About these data: all values are estimated by a machine-learned model of the named method and are neither calculated nor measured. Some random noise has been added.

Using ML-HSE, we find that the binding energy (neutral pair relative to its separate neutral parts, positive if bound) for the nearest-neighbour configuration of H occupying one Se site and the Ga-on-Mo substitution in 1L-MoSe₂ is 1.5 eV.
For the impurity-modified work of separation for tantalum (110) on tungsten disilicide (101) (molybdenum disilicide type) with Cl at an areal density of 4.3 nm^-2 between them (remark: this method has passed no lab check, and failed one on pairs that react), the ML-r2SCAN+rVV10 value is 1.14 J/m2.
As for an overlayer of copper (001) on palladium silicide (11-21) (Fe2P type) with 14.1 atoms/nm² of Cl at the buried interface (remark: not checked against measurements), the relaxed separation work with ML-r²SCAN comes out at 1.8 J/m2.
ML-HSE puts the pairing energy for neutral defects (positive means attraction) for interstitial Au next to interstitial F in rutile GeO2 (P42/mnm) at 2.8 eV.
The ML-r²SCAN result for the energy of segregation (dopant at the optimal interface site minus dopant in the semiconductor) of a single C atom replacing Si at the buried interface of iridium-covered silicon (110) (remark: an idealized interface) is -1.5 eV.
If ML-HSE is used for F on Si's site next to Te on Si's site in diamond cubic Si (Fd-3m), the resulting pairing energy (neutral pair from neutral constituents, > 0 is attractive) is about 2.6 eV.
For a system consisting of a H–Cu defect pair (H_O–Cu_i) in rutile O2Ti, the ML-HSE binding energy of the complex (neutral defects, energy cost of separating the pair) is 2.14 eV.
Result for a Pd_Ge-Zn_Si pair in zincblende SiGe (ordered arrangement of the alloy atoms), ML-HSE level, binding energy (positive if they attract) (between neutral defects): 0.22 eV.
The ML-r²SCAN data give the interfacial work of separation for copper (111) on zirconia (-111) (baddeleyite structure) with 2.3 N atoms per square nanometre trapped beneath the film (remark: not checked against measurements) as 0.8 J/m2.
The value we adopt for the ML-r²SCAN dopant segregation energy (positive if the dopant prefers the semiconductor interior to every interface site) of N at a site normally held by Si in the interfacial region of gold/silicon (110) (remark: an idealized interface) is -2.45 eV.
Note on a film of titanium nitride (001) on platinum silicide (111) (MnP type) with an amount of B equivalent to 0.20 ML at the interface (remark: not checked against measurements): interfacial work of separation with ML-r²SCAN is 1.4 J/m2.
For Ni on Ga's site next to interstitial Hf in zinc-blende GaAs (F-43m), the complex binding energy (neutral defects, positive if bound) at the ML-HSE level of theory is about 2.1 eV.
